ML-r2SCAN+U+rVV10 predicts that K2Sn(CO3)2·4H2O in P21/c, no. 14 (temp. 300 K) has a κ_L (isotopically pure) of 1.04 W/(m·K).

ML-r²SCAN predicts that a Sc/InGaP2 (001) Schottky junction has a γ_int of -3.42 J/m^2.

ML-r2SCAN+rVV10 gives As3YSe6 in Pm, no. 6 a predicted band-gap energy of 0.70 eV.

ML-r2SCAN+rVV10 gives Sb(0001) on MgSiN2(010) (β-NaFeO2 structure) (remark: this method failed a lab check) an ideal work of separation (W_sep) of 0.45 J/m^2.

ML-r²SCAN gives Sc/Bi site exchange in Ag2BiScSe4 in P2/m, no. 10 (charge: 0) a formation energy of a close antisite pair of -0.07 eV.

ML-r2SCAN+rVV10 predicts that Ac4GeSe3 in I4/mmm, no. 139 has an ω_p of 3.84 eV.

ML-GGA-PBEsol predicts that the (110) surface of CaYIr2Ge4 in Immm, no. 71 has a workfunction of 3.66 eV.

ML-r²SCAN gives the (102) surface of SrRh4Sn6 in I-42m, no. 121 a workfunction of 3.98 eV.